# Values estimated by a neural network for real and hypothetical materials

KReO3(IO3) [P21/c, no. 14] by ML-r²SCAN with spin–orbit coupling → valence-band spin-splitting coefficient α 0.000 eV Å
Rb5NpO6 [C2/m, no. 12] by ML-r²SCAN with spin–orbit coupling → valence-band spin-splitting coefficient α 0.000 eV Å